Estimates, from a fitted model

Columns: ML-estimated enthalpy of formation from the elements [eV atom⁻¹]; ML-estimated Debye temperature [K]; ML-estimated thermal conductivity [W/mK]; ML-estimated elastic modulus [GPa]; ML-estimated bulk modulus [GPa]
TbPtN3O11 -0.90, 271, 1.89, 47.4, 37.8
Al4Zn9Ga2As12 -0.39, 316, 2.92, 101, 68
Dy2In7NbO16 -2.44, 420, 2.05, 180, 171
Ga3Rh2 (I4/mmm) -0.64, 351, 18.4, 174, 160
CsGaH4 -0.25, 161, 1.77, 13.0, 9.2
Y3AlSnO8 -3.40, 498, 2.57, 181, 148
gallium trihydride 0.17, 257, 6.0, 19.5, 8.8
Cr3Au2 0.01, 296, 21.5, 155, 137